Machine-learning estimates, not calculations

According to surrogate r2SCAN+rVV10, K(110)/Sr-terminated orthorhombic perovskite-type SrZrO3(010) (remark: this method failed a lab check: a work of adhesion's change between two substrates) has a separation work of 0.37 J/m2. At the surrogate r2SCAN+rVV10 level, Ga(010) on TiB(101) (FeB structure) (remark: this method has passed no lab check, and failed one on pairs that react) shows a separation work of 2.93 J/m2. According to surrogate r2SCAN+rVV10, P-6m2 MoP(10-11) deposited on Fm-3m MgO(100) (remark: this method failed a lab check: work of separation) has an ideal work of separation (W_sep) of 0.97 J/m2. At the surrogate r2SCAN+rVV10 level, P6_3/mmc TlInS2(0001) deposited on Fm-3m BaF2(111) shows an ideal work of separation (W_sep) of 0.19 J/m2. According to surrogate r2SCAN+rVV10, TiN(001)/Al-terminated aluminium diboride-type AlB2(0001) (remark: this method has passed no lab check, and failed one on pairs that react) has a separation work of 1.6 J/m2. According to surrogate r2SCAN+rVV10, Pm-3m YMg(110) on Pnma BaCu2Se2(001) (remark: this method failed a lab check: work of separation) has an ideal work of separation (W_sep) of 2.51 J/m2. According to surrogate r2SCAN+rVV10, Pm-3m RuAl(110) deposited on Pca2_1 PtGeSe(100) (remark: this method failed a lab check: work of separation) has an ideal work of separation (W_sep) of 2.43 J/m2. According to surrogate r2SCAN+rVV10, Fd-3m ZrMo2(100) on P4/nmm SnO(001) (remark: this method failed a lab check: work of separation) has an ideal work of separation (W_sep) of 1.62 J/m2. At the surrogate r2SCAN+rVV10 level, P6_3/mmc WSe2(0001) deposited on I4/mmm Tb2O2Te(101) shows an ideal work of separation (W_sep) of 0.39 J/m2. According to surrogate r2SCAN+rVV10, Pm-3m HoHg(111) deposited on Pm-3m RuAl(100) has an ideal work of separation (W_sep) of 4.1 J/m2. According to surrogate r2SCAN+rVV10, Fe(110)/C40-type TaSi2(0001) (remark: this method has passed no lab check, and failed one on pairs that react) has a separation work of 4.79 J/m2. At the surrogate r2SCAN+rVV10 level, P4/nmm ThOS(001) deposited on Fm-3m Li2O(111) shows an ideal work of separation (W_sep) of 0.3 J/m2.